Estimates from a network trained on simulations for known or invented materials (not first-principles results).

CsBi3F9 (space group P6/mmm) by ML-DFT (r2SCAN) → resistivity times mean free path along worst axis 145 ×10⁻¹⁶ Ω m²
BaZn2In3 (space group Cm) by ML-DFT (r2SCAN) → resistivity times mean free path along worst axis 31.7 ×10⁻¹⁶ Ω m²
Tb6Tl3Bi5Pd19 (space group C2/m) by ML-DFT (r2SCAN) → resistivity times mean free path along worst axis 57 ×10⁻¹⁶ Ω m²
Y4NiTeS2 (space group P2/m) by ML-DFT (r2SCAN) → resistivity times mean free path along worst axis 36.6 ×10⁻¹⁶ Ω m²
Sr3TaMoPd14 (space group Pmmn) by ML-DFT (r2SCAN) → resistivity times mean free path along worst axis 63 ×10⁻¹⁶ Ω m²
Sc4Ag2Ga5 (space group P2/m) by ML-DFT (r2SCAN) → resistivity times mean free path along worst axis 23.1 ×10⁻¹⁶ Ω m²
V2Pt2Si3 (space group P-4m2) by ML-DFT (r2SCAN) → resistivity times mean free path along worst axis 78 ×10⁻¹⁶ Ω m²
SrSc5Rh6 (space group Cmmm) by ML-DFT (r2SCAN) → resistivity times mean free path along worst axis 18.8 ×10⁻¹⁶ Ω m²
Ti2Pd3 (space group R-3m) by ML-DFT (r2SCAN) → resistivity times mean free path along worst axis 20.6 ×10⁻¹⁶ Ω m²
Rh2AsTe (space group P4mm) by ML-DFT (r2SCAN) → resistivity times mean free path along worst axis 79 ×10⁻¹⁶ Ω m²
ScIn2Ga (space group P4/mmm) by ML-DFT (r2SCAN) → resistivity times mean free path along worst axis 11.5 ×10⁻¹⁶ Ω m²
Ca3La3Be4Te2Au12 (space group P1) by ML-DFT (r2SCAN) → resistivity times mean free path along worst axis 52 ×10⁻¹⁶ Ω m²
LaMgCu2Ge2 (space group P-3m1) by ML-DFT (r2SCAN) → resistivity times mean free path along worst axis 18.3 ×10⁻¹⁶ Ω m²
Th2Re2Si2C (space group C2/m) by ML-DFT (r2SCAN) → resistivity times mean free path along worst axis 68 ×10⁻¹⁶ Ω m²
Fe3SiPd8 (space group Immm) by ML-DFT (r2SCAN) → resistivity times mean free path along worst axis 21.2 ×10⁻¹⁶ Ω m²
Y3In2Zn2 (space group C2/m) by ML-DFT (r2SCAN) → resistivity times mean free path along worst axis 34.2 ×10⁻¹⁶ Ω m²
Sc2Co2Ge (space group C2/c) by ML-DFT (r2SCAN) → resistivity times mean free path along worst axis 48.2 ×10⁻¹⁶ Ω m²
MgWB4 (space group Immm) by ML-DFT (r2SCAN) → resistivity times mean free path along worst axis 25.7 ×10⁻¹⁶ Ω m²
Sc3N2Cu (space group C2/m) by ML-DFT (r2SCAN) → resistivity times mean free path along worst axis 43.5 ×10⁻¹⁶ Ω m²
Mg2InGa3Ni4Pd2 (space group R3m) by ML-DFT (r2SCAN) → resistivity times mean free path along worst axis 11.1 ×10⁻¹⁶ Ω m²
Ca6Fe10Co6Pd6Pt3 (space group I4/m) by ML-DFT (r2SCAN) → resistivity times mean free path along worst axis 28.3 ×10⁻¹⁶ Ω m²
TaRhZn2 (space group I4/mmm) by ML-DFT (r2SCAN) → resistivity times mean free path along worst axis 25.2 ×10⁻¹⁶ Ω m²
Ir2AuAs5 (space group I4mm) by ML-r2SCAN+rVV10 → resistivity times mean free path along worst axis 62 ×10⁻¹⁶ Ω m²
CaIn2BiN (space group P4/mmm) by ML-r2SCAN+rVV10 → resistivity times mean free path along worst axis 28.8 ×10⁻¹⁶ Ω m²